{"compound": "KHfTe2F", "space_group": "Cmce", "method": "ML-r2SCAN+rVV10", "effective electron mass in the c direction [m_0]": 1.44}
{"compound": "KSrBr3", "space_group": "Pnma", "method": "ML-r2SCAN+rVV10", "elastic stiffness constant C13 [GPa]": 16}
{"compound": "PdRhTe2", "space_group": "P-3m1", "method": "ML-DFT (r2SCAN)", "ε″ (interband, 0.5 eV)": 57}
{"compound": "barium gallium selenide BaGa₂Se₄", "space_group": "P2₁, no. 4", "method": "ML-r2SCAN with spin–orbit coupling", "bandgap (r2SCAN, SOC included) [eV]": 2.41}
{"compound": "scandium silver nitride Sc₃AgN", "space_group": "I4/mcm, no. 140", "method": "ML-DFT (r2SCAN)", "elastic stiffness constant C13 [GPa]": 69}
{"compound": "Pd₅SiBi", "space_group": "P1, no. 1", "method": "ML-DFT (r2SCAN)", "ε″ (interband, 1.5 eV)": 26.6}
{"compound": "La2ScPd4As3", "space_group": "P-4m2", "method": "ML-DFT (r2SCAN)", "density of states at the Fermi level [per eV per atom]": 0.422}
{"compound": "zinc tin fluoride Zn₂SnF₆", "space_group": "P3̄1m, no. 162", "method": "ML-DFT (r2SCAN)", "vibrational Helmholtz energy A_vib at 100 K [meV atom⁻¹]": 36.6}
{"compound": "silver neptunium chromium oxide AgNpCrO₆", "space_group": "P2₁/c, no. 14", "method": "ML-r2SCAN shifted to the HSE06 gap", "index of refraction at 589 nm": 2.51}
{"compound": "Ba₄Nd₂Ga₁₂Ag₃Pt₉", "space_group": "Pm, no. 6", "method": "ML-DFT (r2SCAN)", "elastic stiffness constant C11 [GPa]": 124}
{"compound": "CaInGa₃As₄S", "space_group": "R3m, no. 160", "method": "ML-hybrid DFT (HSE06)", "predicted smallest direct gap [eV]": 1.03}
{"compound": "MgAl₂O₄(111) [Fd3̄m]/SiO₂(001) [P4₁2₁2] interface", "method": "ML-r2SCAN+rVV10 with HSE06 band edges", "conduction band offset Ec(MgAl₂O₄) − Ec(SiO₂) [eV]": 0.91}